Estimates, from a fitted model

For the model, BaCu3P7 gets an ML-estimated lattice part of the thermal conductivity of 2.67 W/(m K). For the model, Pnma LaBi3Co5 gets an ML-estimated Debye temperature θ_D of 210 K. For the model, Co0.76Fe1.24CrGa gets an ML-estimated Debye temperature θ_D of 390 K. For the model, Rb₆Se₆P₁₂O₅₅ gets an ML-estimated average atomic volume of 14.21 Å³. For the model, K₃Bi₂Br₉ gets an ML-estimated bulk modulus of 11 GPa. For the model, Ca₃Se₂ gets an ML-estimated longitudinal sound velocity of 4.57 km/s. For the model, Tb3TaIn6O16 gets an ML-estimated thermal conductivity k of 0.0306 W/(cm K). For the model, CePt3Se4 gets an ML-estimated electrical resistivity of 154 μΩ cm. For the model, La₀.₀₁Sr₁.₉₉Nb₂O₇ gets an ML-estimated thermal conductivity k of 0.0144 W/(cm K). For the model, Lu(GaS₂)₃ gets an ML-estimated energy gap of 3.21 eV. For the model, Sr₂CdSeO₆ gets an ML-estimated energy gap of 3.31 eV. For the model, AgHSeO3 gets an ML-estimated low-frequency dielectric constant of 9.